Machine-learning estimates, not calculations

YOF in R-3m, Cd migration by the vacancy mechanism, rhombohedral, on Y's site, paired with a vacancy of Y, charge -4
functional: ML-r²SCAN
migration barrier: 2.76 eV

cubic dicopper oxide in Pn-3m, no. 224, silicon hopping between interstitial positions, cuprite, +4 charge state
functional: surrogate r²SCAN
migration barrier: 1.04 eV

Sc2O3 in Ia-3, Ca migration by the interstitial mechanism, bixbyite, charge +2
functional: ML-r²SCAN
migration barrier: 1.83 eV

aluminium arsenide, vacancy-assisted diffusion of substitutional zirconium on aluminum sites, -2 charge state
functional: ML-predicted r²SCAN
migration barrier: 1.98 eV